Learned estimates of DFT results (not first-principles results):

ML-DFT (r2SCAN) predicts that the (001) facet of Pd2Ge in Pnma, #62 has a surface energy of 1.33 J/m2. ML-DFT (r2SCAN) predicts that amorphous Ta50Sb50 oxynitride with 40% N (remark: a learned potential made the glass) has a predicted bandgap energy with band tails included of 2.19 eV. ML-DFT (r2SCAN) predicts that the (101) facet of AgPPd in Pnma, #62 has a vacuum work function of 4.78 eV. ML-DFT (r2SCAN) gives Mn4Pd8Se9S3 in R3, #146 a modulus of rigidity of 23.2 GPa. ML-DFT (r2SCAN) gives a neutral N vacancy (V_N) in ordered Hf0.75Zr0.25N in Pm-3m, #221 (N-rich limit) an E_form of 3.14 eV. ML-r²SCAN+rVV10 predicts that CaPb2I6 in R-3m, #166 has an electron effective mass m* of 0.49 m₀. ML-DFT (PBEsol) predicts that Sr2Sb in R-3m, #166 has an E_f of -0.79 eV per atom. ML-DFT (r2SCAN) predicts that Li3CaVN3 in R-3 has a K0 of 94 GPa.